Machine-learning estimates for known or invented materials:

ML-r2SCAN+rVV10 with HSE06 band edges predicts that a $\mathrm{Se_{S}}$ center in bismuth indium sulfide BiInS$_3$ (space group Pnma) (in the growth that favours it most) (remark: further charges may be stable) has a formation energy ΔE$_f$ with the Fermi level at the center of the bandgap of 0.12 eV.

ML-r2SCAN with HSE06 band edges gives Ge on As's site in SrZr4(AsO4)6 (space group R-3) (in the growth that favours it most) (remark: further charges may be stable) a formation energy ΔE$_f$ with the Fermi level at the center of the bandgap of 0.83 eV.

ML-r2SCAN with HSE06 band edges gives a $\mathrm{Rb_{Mg}}$ center in magnesium telluride (space group R3m) (in the growth that favours it most) (remark: further charges may be stable) a formation energy ΔE$_f$ with the Fermi level at the center of the bandgap of 1.39 eV.

ML-r2SCAN+rVV10 with HSE06 band edges gives Na on Ge's site in GeSiS3 (space group P21/c) (in the growth that favours it most) (remark: further charges may be stable) a formation energy ΔE$_f$ with the Fermi level at the center of the bandgap of 0.15 eV.

ML-r2SCAN with HSE06 band edges predicts that a $\mathrm{P_{i}}$ center in ordered Ga$_{0.5}$In$_{0.5}$P (space group I-42d) (in the growth that favours it most) (remark: further charges may be stable) has a formation energy ΔE$_f$ with the Fermi level at the center of the bandgap of 3.11 eV.

ML-r2SCAN+rVV10 with HSE06 band edges gives a $\mathrm{Y_{Th}}$ center in barium thorium selenide Ba$_2$ThSe$_4$ (space group Pbam) (in the growth that favours it most) (remark: further charges may be stable) a formation energy ΔE$_f$ with the Fermi level at the center of the bandgap of 0.07 eV.

an ML model of the study of a defect (r2SCAN+rVV10, against HSE06's band edges) predicts that a $\mathrm{H_{i}}$ center in cubic boron antimonide (remark: further charges may be stable) has a ΔE$_f$ of the defect at midgap under optimal growth conditions for its formation of 2.35 eV.

an ML model of the study of a defect (r2SCAN+rVV10, against HSE06's band edges, with one trapped carrier's self-interaction removed) gives N on Se's site in ZnBeSe2 (space group Pna21) (remark: further charges may be stable) a ΔE$_f$ of the defect at midgap under optimal growth conditions for its formation of 1.44 eV.

an ML model of the study of a defect (r2SCAN, against HSE06's band edges) predicts that a $\mathrm{K_{i}}$ center in palladium silicide PdSi$_{64}$ (space group R-3m) (remark: further charges may be stable) has a ΔE$_f$ of the defect at midgap under optimal growth conditions for its formation of 4.36 eV.

an ML model of the study of a defect (r2SCAN, against HSE06's band edges) gives Ni on Al's site in AlN (space group F-43m) (remark: further charges may be stable) a ΔE$_f$ of the defect at midgap under optimal growth conditions for its formation of 3.06 eV.

ML-r2SCAN with HSE06 band edges predicts that a $\mathrm{O_{Se}}$ center in Ga$_2$SiSe (space group I-42d) (in the growth that favours it most) (remark: further charges may be stable) has a formation energy ΔE$_f$ with the Fermi level at the center of the bandgap of 2.07 eV.

ML-r2SCAN+rVV10 with HSE06 band edges gives a $\mathrm{Pm_{Te}}$ center in strontium telluride SrTe$_3$ (space group P-42$_1$m) (in the growth that favours it most) (remark: further charges may be stable) a formation energy ΔE$_f$ with the Fermi level at the center of the bandgap of 2.23 eV.

ML-r2SCAN with HSE06 band edges predicts that a $\mathrm{Ni_{Mg}}$ center in magnesium pyrophosphate (space group C2/m) (in the growth that favours it most) (remark: further charges may be stable) has a formation energy ΔE$_f$ with the Fermi level at the center of the bandgap of 0.27 eV.

ML-r2SCAN with HSE06 band edges predicts that S vacancy in K3In3NiBi2Se4S6 (space group P4bm) (in the growth that favours it most) (remark: further charges may be stable) has a formation energy ΔE$_f$ with the Fermi level at the center of the bandgap of 1.07 eV.

an ML model of the study of a defect (r2SCAN+rVV10, against HSE06's band edges) predicts that a $\mathrm{Nb_{Sn}}$ center in rubidium cadmium tin sulfide Rb$_2$CdSnS$_4$ (space group C2/c) (remark: further charges may be stable) has a ΔE$_f$ of the defect at midgap under optimal growth conditions for its formation of 0.56 eV.

an ML model of the study of a defect (r2SCAN, against HSE06's band edges) predicts that a $\mathrm{Sb_{Sn}}$ center in beryllium tin phosphide BeSnP$_2$ (space group I-42d) (remark: further charges may be stable) has a ΔE$_f$ of the defect at midgap under optimal growth conditions for its formation of 1.06 eV.

an ML model of the study of a defect (r2SCAN, against HSE06's band edges) gives a $\mathrm{Li_{Hg}}$ center in ordered HgSn$_{0.5}$Si$_{0.5}$P$_2$ (space group I-4) (remark: further charges may be stable) a ΔE$_f$ of the defect at midgap under optimal growth conditions for its formation of 0.30 eV.

ML-r2SCAN with HSE06 band edges predicts that a $\mathrm{Li_{Sr}}$ center in strontium aluminum zinc nitride Sr$_5$AlZnN$_5$ (space group I4/mmm) (in the growth that favours it most) (remark: further charges may be stable) has a formation energy ΔE$_f$ with the Fermi level at the center of the bandgap of 1.89 eV.

an ML model of the study of a defect (r2SCAN, against HSE06's band edges, with one trapped carrier's self-interaction removed) predicts that a B-for-Zn substitution in ZnBe3Se4 (space group P-43m, No. 215) (remark: further charges may be stable) has a ΔE$_f$ of the defect at midgap under optimal growth conditions for its formation of 1.70 eV.

an ML model of the study of a defect (r2SCAN+rVV10, against HSE06's band edges, with one trapped carrier's self-interaction removed) gives a $\mathrm{Au_{Cd}}$ center in cadmium zinc selenide CdZn$_2$Se$_3$ (space group Cc) (remark: further charges may be stable) a ΔE$_f$ of the defect at midgap under optimal growth conditions for its formation of 0.87 eV.

an ML model of the study of a defect (r2SCAN+rVV10, against HSE06's band edges) predicts that Mg on Ca's site in Ca4PBr5 (space group P21/m) (remark: further charges may be stable) has a ΔE$_f$ of the defect at midgap under optimal growth conditions for its formation of 0.37 eV.

an ML model of the study of a defect (r2SCAN+rVV10, against HSE06's band edges) predicts that a $\mathrm{Li_{i}}$ center in Rb$_8$AuIn$_{11}$ intermetallic (space group R-3c) (remark: further charges may be stable) has a ΔE$_f$ of the defect at midgap under optimal growth conditions for its formation of 0.23 eV.

ML-r2SCAN with HSE06 band edges predicts that a $\mathrm{Ca_{i}}$ center in lithium calcium rhenium nitride LiCa$_2$ReN$_4$ (space group P2$_1$/m) (in the growth that favours it most) (remark: further charges may be stable) has a formation energy ΔE$_f$ with the Fermi level at the center of the bandgap of 1.19 eV.

ML-r2SCAN with HSE06 band edges gives a $\mathrm{Ag_{Rb}}$ center in ordered K$_{1.5}$Rb$_{0.5}$Ti$_3$Ag$_{14}$O$_{14}$ (space group R-3) (in the growth that favours it most) (remark: further charges may be stable) a formation energy ΔE$_f$ with the Fermi level at the center of the bandgap of 0.46 eV.